In0.4375Al0.5625P0.1875Sb0.8125–AlxGa1−xSb (x = 0.0625) heterointerface (substrate: Al0.8125Ga0.1875Sb(001)) / ML-HSE06+SOC (remark: this method failed a lab check) / VBO (In0.4375Al0.5625P0.1875Sb0.8125 relative to Al0.0625Ga0.9375Sb): -0.31 eV